A fitted model's guesses:

V3Se5 in P1 by ML-r²SCAN => stiffness matrix element C13 28 GPa
CaCo4As2 in R-3m by ML-r²SCAN => DOS at the Fermi level 0.495 per eV per atom